# Learned estimates of DFT results for real and hypothetical materials (not first-principles results)

We ran ML-r²SCAN+rVV10 on a-Zr15.2Si13.7Hf4.9Sr4.2O42.1N19.8 (remark: a learned potential made the glass) and found that its density ρ is 5.03 g/cm3.
When monoclinic F7GeTa (space group P21/m, monoclinic) is calculated with ML-r²SCAN+rVV10, the formation energy per atom is -3.10 eV atom⁻¹.
We ran ML-GGA-PBEsol on orthorhombic AgCa2P (space group Amm2, orthorhombic) and found that its ρ(300 K) is 67 μΩ-cm.
When orthorhombic BaS3Te (space group Pna21, orthorhombic) is calculated with ML-r²SCAN, the estimated bandgap energy is 1.55 eV.
When Ba7Ca28As2WSe37 (space group I4/mmm) is calculated with ML-HSE, the optical dielectric constant is 5.37.
When orthorhombic CoMnP (space group Pnma, orthorhombic) is calculated with ML-r²SCAN, the plasma frequency is 2.12 eV.
When amorphous S12Se44Si44 is calculated with ML-r²SCAN+rVV10 (remark: a learned potential made the glass), the ΔEf is -0.33 eV atom⁻¹.
When a-Hf29Si7.7O43N20.3 is calculated with ML-r²SCAN+rVV10 (remark: a learned potential made the glass), the density ρ is 8.49 g/cm3.
When Ta_Zr in monoclinic O8Ta2ZnZr (space group P2, monoclinic) is calculated with ML-DD-RSH-CAM (remark: further charges may be stable), the (0/+) donor level above the valence band is 5.37 eV.
We ran ML-HSEsol on orthorhombic Be12Hg3O15Te3Tl2 (space group Pbcm, orthorhombic) and found that its estimated bandgap energy is 1.84 eV.
We ran ML-HSE on triclinic As2Cu3K3Te6 (space group P-1, triclinic) and found that its formation energy per atom is -0.47 eV atom⁻¹.
When a Hf(0001) contact to 1L-WSSe (Se side down) is calculated with ML-r²SCAN+rVV10 with HSE06 band edges (remark: this method failed a lab check), the electron Schottky barrier is 0.75 eV.